Machine-learning estimates, not calculations

surrogate r2SCAN+rVV10 run on Fe3O4(111)/SrMg(100) junction finished: ideal work of separation = 2.59 J m-2
surrogate r2SCAN+rVV10 run on Na2S(110)/CsPbCl3(110) junction finished: ideal work of separation = 0.49 J m-2
surrogate r2SCAN+rVV10 run on Zr2Si(101)/Th2N2Te(101) junction (remark: this method failed a lab check: work of separation) finished: ideal work of separation = 1.41 J m-2
surrogate r2SCAN+rVV10 run on P63/mmc Ti3SiC2(0001) on P6/mmm NbB2(0001) finished: ideal work of separation = 7.35 J m-2